formula; symmetry; system; method; remark; result
Sb(0001)/Sn-terminated Zr2SnC(0001); -; -; ML-r²SCAN+rVV10; this method failed a lab check; separation work 0.8 J/m^2
WRhNi4; #148; -; ML-r2SCAN; -; shear modulus 103 GPa
cobalt-iron-boron glass (50 at.% Co, 28 at.% Fe and 22 at.% B); -; -; ML-r2SCAN; a learned potential made the glass; formation energy per atom (E_form) 0.0 eV atom⁻¹
NiWO4; P2/c; -; ML-HSE06; -; static εr 14
Y5Ru3O5; P-31m; -; ML-r2SCAN; -; ρ(300 K) 53 micro-ohm cm
Rb4K2SbAs; P-6m2; -; ML-r²SCAN+rVV10; -; bulk modulus K 13 GPa
RbSm3Se5; Pnma; (101) surface; ML-r²SCAN+rVV10; 4f levels left out; ionisation energy 4.4 eV
amorphous SiO2/HfO2 with an oxide layer of 75% Th and 25% W; -; -; ML-r2SCAN; "a learned potential made the glass; this method failed a lab check; the HfO2 is largely crystalline"; Vt shift -0.31 V